Approximate values from a learned model for known or invented materials (not simulated directly).

When a fcc Pb(110)/tetragonal CaO₂(001) junction is calculated with ML-r2SCAN+rVV10, the interface dipole (ID) is -0.29 eV.
When a trigonal ZrS₂(0001)/rhombohedral LaAlO₃(011̄2) junction is calculated with ML-r2SCAN+rVV10, the interface dipole (ID) is 1.42 eV.
We ran ML-r2SCAN+rVV10 on a cubic SrO(100)/monoclinic MgMoO₄(110) junction and found that its interface dipole (ID) is -1.50 eV.
When an orthorhombic CaB₂O₄(101)/tetragonal ZrO₂(001) junction is calculated with ML-r2SCAN+rVV10, the interface dipole (ID) is -0.62 eV.
When a hexagonal C(0001)/cubic PbTiO₃(100) junction, fit 2 is calculated with ML-r2SCAN+rVV10, the interface dipole (ID) is -0.44 eV.
We ran ML-r2SCAN+rVV10 on a tetragonal AlInP₂(001) [zincblende (100)]/cubic SrZrO₃(100) junction and found that its interface dipole (ID) is 0.94 eV.
When a cubic ScSe(100)/rhombohedral Ga₂O₃(0001) junction is calculated with ML-r2SCAN+rVV10, the interface dipole (ID) is -0.36 eV.
We ran ML-r2SCAN+rVV10 on a zinc-blende AlSb(110)/tetragonal CuBSe₂(101) junction, fit 2 and found that its interface dipole (ID) is -0.01 eV.
When F-43m GaSb(111)B on P21/c La2SiO5(100) is calculated with ML-r2SCAN+rVV10, the interface dipole (ID) is 2.19 eV.
When Fm-3m NdSb(100) on P42/mnm MnF2(110) is calculated with ML-r2SCAN+rVV10, the interface dipole (ID) is -0.56 eV.
When a palmierite-type Ba₃V₂O₈(0001)/cubic SrTiO₃(100) junction is calculated with ML-r2SCAN+rVV10, the interface dipole (ID) is -2.56 eV.
We ran ML-r2SCAN+rVV10 on a trigonal CaMg₂As₂(0001)/tetragonal Bi₂OS₂(001) junction and found that its interface dipole (ID) is -0.51 eV.
When a stannite Cu₂CdSnTe₄(101)/rhombohedral BaSnF₆(101̄0) junction is calculated with ML-r2SCAN+rVV10, the interface dipole (ID) is 0.15 eV.
We ran ML-r2SCAN+rVV10 on an orthorhombic perovskite NaMgF₃(101)/orthorhombic YF₃(010) junction and found that its interface dipole (ID) is -0.53 eV.
We ran ML-r2SCAN+rVV10 on a tetragonal Bi₂O₂Te(103)/hexagonal Si₃N₄(101̄0) junction and found that its interface dipole (ID) is -1.39 eV.
We ran ML-r2SCAN+rVV10 on I222 Ag2BaSnSe4(001) on I4mm BaSrTi2O6(100) [perovskite (110)] and found that its interface dipole (ID) is 0.52 eV.
We ran ML-r2SCAN+rVV10 on an α-V₂C(010)/chalcopyrite CuInTe₂(101) junction and found that its interface dipole (ID) is -1.08 eV.
When I-42d AgAlTe2(101) on R-3m RbLuS2(0001) is calculated with ML-r2SCAN+rVV10, the interface dipole (ID) is 2.44 eV.
When a tetragonal GeO₂(100)/tetragonal MgF₂(101) junction is calculated with ML-r2SCAN+rVV10, the interface dipole (ID) is 1.01 eV.
We ran ML-r2SCAN+rVV10 on a trirutile Bi₂MgO₆(110)/palmierite-type Ba₃P₂O₈(0001) junction and found that its interface dipole (ID) is 2.51 eV.
When a cubic VH₂(110)/rhombohedral RbLaS₂(0001) junction is calculated with ML-r2SCAN+rVV10, the interface dipole (ID) is 1.68 eV.
When C2/m Al2O3(100) on C2/c BiVO4(010) is calculated with ML-r2SCAN+rVV10, the interface dipole (ID) is 0.11 eV.
When a cubic AlP(110)/β-BaB₂O₄(112̄0) junction is calculated with ML-r2SCAN+rVV10, the interface dipole (ID) is 2.92 eV.
When a monoclinic Nb₆C₅(111̄)/orthorhombic Sr₂PdO₃(001) junction is calculated with ML-r2SCAN+rVV10, the interface dipole (ID) is 1.22 eV.